Estimates, from a fitted model

Columns: ML-estimated fundamental gap [eV]; ML-estimated modulus of compression [GPa]; ML-estimated heat of formation [eV per atom]
Mg0.95Cd0.05Se: 4.16 61 -1.5
KBiSO: 1.70 36.8 -1.2
Rb6SrLi2GeTe7: 1.72 16.8 -1.1
Cs2Hg3Br8 (space group Cm): 3.06 13.4 -1.1
SmBiO3: 2.85 84 -2.5
CdLiPS4: 3.31 32.8 -0.78
RbLuTe2: 2.49 30.7 -1.5
YTm2RhO6: 2.34 172 -3.2
GdSeF: 2.53 86 -3.1
Gd4ZrSe4O4: 1.26 91 -3.0
BiSbDyO4Cl (space group P4/mmm, tetragonal): 2.29 77 -2.2
InP0.97Bi0.03: 1.20 68 -0.33
Al0.38Ga1.62O3: 5.22 188 -2.5
BaSe1.8S1.2: 1.99 34.7 -1.2
Li1.5Na0.5SO4: 8.03 43.1 -2.1
VCO2.95S0.05 (space group R-3c, rhombohedral): 1.98 125 -2.0
La1.8B1.2Pb10Br3O13: 2.95 37.9 -1.8
CdInCu3S4: 1.47 70 -0.53
Ba2CuCl2O2: 2.08 55 -2.4
Ba3InP3 (space group Cmce, orthorhombic): 1.07 37.9 -1.1
Cs2Zn3Se4: 3.19 26.3 -1.1
B4Si: 1.90 169 -0.05
Ca2Tl2O5: 2.51 116 -1.9
Ga0.8In0.2V4Se8: 0.17 81 -0.9
CNO3: 4.47 13.1 -0.26
Ge0.76Sr0.24O2: 4.74 97 -2.2
Nd25ScO39: 4.84 135 -3.7
Bi0.9Sr0.1FeO2.925: 2.17 116 -1.6
Sr3P2 (space group P-3m1, trigonal): 1.49 40.5 -1.2
Al0.1Cd0.9Sb0.06Se0.94: 1.69 51 -0.70
Dy0.2Nd0.8FeAsO: 0.28 96 -1.9
BeSe0.05Te0.95: 2.81 66 -0.51